Rough figures, taken from calculations and perturbed at random

{"formula": "HfO2", "sg": "Pca21", "case": "Mg atom occupying a Hf site beside Mg replacing a Hf atom", "xc": "approximate HSE06", "remark": "the host may rearrange around Mg_Hf–Mg_Hf(0)", "ε(0/-2) above the valence band maximum [eV]": 1.57}
{"formula": "hafnon (HfSiO4)", "case": "Ti_Hf-V_Hf pair", "xc": "approximate HSE06", "remark": "the host may rearrange around Ti_Hf–v_Hf(+1)", "+1/0 charge-state transition energy above the VBM [eV]": 0.97}
{"formula": "monoclinic Ga2O3", "case": "nearest-neighbour pair of one Ti atom in place of a host Ga atom and C occupying one O site", "xc": "approximate HSE06", "+3/+1 ionization level above the VBM [eV]": 2.08}
{"formula": "4H-SiC", "sg": "P63mc", "case": "complex of P at a Si site and a C_i interstitial", "xc": "approximate HSE06", "thermodynamic +3/+2 level above the valence band [eV]": 0.28}
{"formula": "corundum (Al2O3)", "case": "one Mg atom in place of a host Al atom as a nearest neighbour of Mg at a site normally held by Al", "xc": "approximate HSE06", "remark": "the host may rearrange around Mg_Al–Mg_Al(+2)", "energy of the +2/+1 transition above the valence band top [eV]": 0.31}
{"formula": "HfZrO4", "sg": "Pc", "case": "nearest-neighbour pair of Ta occupying one Hf site and Mg at a site normally held by Hf, an ordered alloy", "xc": "approximate HSE06", "remark": "some electrons of Mg_Hf–Ta_Hf(-5) may be the host's own; Mg_Hf–Ta_Hf(-5) may not be converged", "transition level above valence band (-2/-5) [eV]": 5.32}
{"formula": "wurtzite GaN", "sg": "P63mc", "case": "F on N's site next to In on Ga's site", "xc": "approximate HSE06", "(+2/0) level measured from the valence band maximum [eV]": 2.15}
{"formula": "zinc-blende GaAs", "case": "first-neighbour pair formed by the As monovacancy and the O_As substitutional defect", "xc": "approximate HSE06", "remark": "the host may rearrange around O_As–v_As(+2); the host may rearrange around O_As–v_As(0); O_As–v_As can rearrange into a lower defect", "transition level above valence band (+2/0) [eV]": 0.46}